Estimates, from a fitted model

Columns: ML-estimated linear thermal expansion coefficient [10⁻⁶ K⁻¹]; ML-estimated bulk modulus [GPa]
HoHO2: 10.9 113
Ca3Fe2Si2.98Ge0.02O12: 6.8 156
Sc0.97Er0.03Fe1.9: 12.2 128
KGd(SeO4)2: 19.3 46.5
SmGdSe3 (C2/m): 12.6 68
Lu2MgIr3O10: 6.9 191
Ti3AlCHf: 7.9 140
Pr2Ti4Pb4O19: 7.5 143